Compound & Symmetry & Case & Functional & Result \\
\hline
rhombohedral Cr$_2$VWO$_6$ & R3, #146 & temperature: 300 K & ML-r²SCAN+U & isotopically pure lattice thermal conductivity 17 W/(m K) \\
orthorhombic CaGeSe$_2$ & Pmc2$_1$, #26 & - & ML-r²SCAN & mean lattice thermal conductivity with one isotope of each element at 300 K by the Boltzmann equation in r2SCAN 2.1 W/(m K) \\
orthorhombic Rb$_2$Na$_4$Li$_3$Ga$_3$As$_6$ & Pnc2, #30 & temperature: 300 K & ML-r²SCAN+rVV10 & isotopically pure lattice thermal conductivity 1.2 W/(m K) \\
orthorhombic MnIrSi$_3$ & Pbcn, #60 & - & ML-r²SCAN & mean lattice thermal conductivity with one isotope of each element at 300 K by the Boltzmann equation in r2SCAN 5 W/(m K) \\
Cs2La2CeSe6 & #12 & 300 K & ML-r²SCAN+rVV10 & isotopically pure lattice thermal conductivity 1.4 W/(m K) \\
NaScGe2O6 & C2/c & - & ML-r²SCAN & mean lattice thermal conductivity with one isotope of each element at 300 K by the Boltzmann equation in r2SCAN 3.0 W/(m K) \\
Bi2GaAsS6 & R3 & temperature: 300 & ML-r²SCAN+rVV10 & mean lattice thermal conductivity with one isotope of each element at 300 K by the Boltzmann equation in r2SCAN 1.2 W/(m K) \\
monoclinic Sr$_2$Y$_2$Se$_6$ & P2$_1$/c, #14 & temperature: 300 K & ML-r²SCAN+rVV10 & isotopically pure lattice thermal conductivity 1.1 W/(m K) \\
rhombohedral Ba$_2$Zr$_3$FeBi$_6$O$_{18}$ & R3, #146 & temperature: 300 K & ML-r²SCAN+U & isotopically pure lattice thermal conductivity 1.1 W/(m K) \\
tetragonal Cu$_2$InGaTe$_4$ & I$\bar{4}$2m, #121 & temperature: 300 K & ML-r²SCAN+rVV10 & isotopically pure lattice thermal conductivity 9 W/(m K) \\
BaLu2Te4 & Fm-3m & temperature: 300 & ML-r²SCAN+D4 & mean lattice thermal conductivity with one isotope of each element at 300 K by the Boltzmann equation in r2SCAN 1.6 W/(m K) \\
monoclinic KYGeSe$_3$ & P2$_1$/m, #11 & temperature: 300 & ML-r²SCAN+rVV10 & mean lattice thermal conductivity with one isotope of each element at 300 K by the Boltzmann equation in r2SCAN 1.8 W/(m K) \\